## hexagonal SrLaAl2In2Sn6 (P-62m)
ML-r²SCAN results
smallest eigenvalue of the unscreened plasma frequency tensor: 2.92 eV

## orthorhombic V6Cr5Rh (Immm)
ML-r²SCAN results
smallest eigenvalue of the unscreened plasma frequency tensor: 4.53 eV